# Estimates from a network trained on simulations for known or invented materials (not simulated directly)

| formula | theory | remark | electron barrier from the first layer into the second [eV] |
|---|---|---|---|
| KTa₀.₅Nb₀.₅O₃/SrHfO₃ heterostructure, strained to SrTiO₃ (001) | an ML model of a dielectric-dependent hybrid with spin–orbit coupling | this method failed a lab check | 2.8 |
| β-Al₁.₅Ga₀.₅O₃/β-AlGaO₃ heterostructure, strained to β-Al₀.₇₅In₀.₂₅GaO₃ (010) | an ML model of a dielectric-dependent hybrid with spin–orbit coupling | this method failed a lab check | -0.4 |
| β-AlGaO₃/β-AlIn₀.₂₅Ga₀.₇₅O₃ heterostructure, strained to β-Al₀.₇₅In₀.₅Ga₀.₇₅O₃ (010) | an ML model of a dielectric-dependent hybrid with spin–orbit coupling | this method failed a lab check | -0.4 |
| YLuO₃/SrHfO₃ heterostructure, strained to BaSn₀.₅Ti₀.₅O₃ (001) | an ML model of a dielectric-dependent hybrid with spin–orbit coupling | this method failed a lab check | -0.9 |
| β-Al₀.₇₅Ga₁.₂₅O₃/β-AlIn₀.₅Ga₀.₅O₃ heterostructure, strained to β-In₀.₅Ga₁.₅O₃ (2̄01) | an ML model of a dielectric-dependent hybrid with spin–orbit coupling | this method failed a lab check | -0.1 |
| Ba₀.₅Sr₀.₅ZrO₃/K₀.₅Na₀.₅NbO₃ heterostructure, strained to K₀.₅Ag₀.₅Ta₀.₇₅Sb₀.₂₅O₃ (001) | an ML model of a dielectric-dependent hybrid with spin–orbit coupling | this method failed a lab check | -2.1 |
| β-Al₀.₂₅In₀.₅Ga₁.₂₅O₃/β-In₀.₂₅Ga₁.₇₅O₃ heterostructure, strained to β-Ga₂O₃ (2̄01) | an ML model of a dielectric-dependent hybrid with spin–orbit coupling | this method failed a lab check | 0.0 |
| SrTiO₃/Ba₀.₅Sr₀.₅TiO₃ heterostructure, strained to SrTiO₃ (001) | an ML model of a dielectric-dependent hybrid with spin–orbit coupling | this method failed a lab check | -0.1 |